Machine-learning estimates, not calculations

Formula; Method; Remark; Work per unit area to separate the interface into two free surfaces [J m-2]
P-3m1 CaCd2As2(10-11) with a Fd-3m TiW(111) [bcc (111)] overlayer; ML-estimated r2SCAN+rVV10; this method failed a lab check: work of separation; 2.5